ML estimates for possibly hypothetical materials.

ML-r2SCAN with hybrid band edges gives amorphous Ca<sub>0.7</sub>Ga<sub>0.3</sub>O<sub>1.15</sub> on a monolayer tungsten disulfide substrate (remark: a learned potential made the glass; this method failed a lab check) a conduction-band offset (Ca<sub>0.7</sub>Ga<sub>0.3</sub>O<sub>1.15</sub> minus WS<sub>2</sub>) of 2.5 eV.
ML-r2SCAN with hybrid band edges gives amorphous Ti0.8Zr0.2O2 on Si (remark: a learned potential made the glass; this method failed a lab check) a conduction-band offset (Ti<sub>0.8</sub>Zr<sub>0.2</sub>O<sub>2</sub> minus Si) of 0.2 eV.